{"formula": "Zr in Pt at 400 K", "xc": "ML-r2SCAN", "ΔG_seg (bulk → GB) [eV]": -0.26}
{"formula": "Tl impurity in W at T = 500 K", "xc": "ML-r2SCAN", "ΔG_seg (bulk → GB) [eV]": -1.90}
{"formula": "As impurity in Al at T = 800 K", "xc": "ML-r2SCAN", "ΔG_seg (bulk → GB) [eV]": -0.46}
{"formula": "Fe impurity in Ti at T = 550 K", "xc": "ML-r2SCAN", "ΔG_seg (bulk → GB) [eV]": -0.39}
{"formula": "Sc impurity in W at T = 850 K", "xc": "ML-r2SCAN", "ΔG_seg (bulk → GB) [eV]": -0.69}
{"formula": "Au impurity in Al at T = 500 K", "xc": "ML-r2SCAN", "ΔG_seg (bulk → GB) [eV]": -0.45}
{"formula": "K impurity in Ti at T = 750 K", "xc": "ML-r2SCAN", "ΔG_seg (bulk → GB) [eV]": -0.49}
{"formula": "Ge impurity in Ni at T = 900 K", "xc": "ML-r2SCAN", "ΔG_seg (bulk → GB) [eV]": -0.36}
{"formula": "Fe in Co at 650 K", "xc": "ML-r2SCAN", "ΔG_seg (bulk → GB) [eV]": -0.15}
{"formula": "Bi in Ag at 800 K", "xc": "ML-r2SCAN", "ΔG_seg (bulk → GB) [eV]": -0.31}
{"formula": "H in W at 600 K", "xc": "ML-r2SCAN", "ΔG_seg (bulk → GB) [eV]": -1.42}
{"formula": "I in Ni at 500 K", "xc": "ML-r2SCAN", "ΔG_seg (bulk → GB) [eV]": -1.34}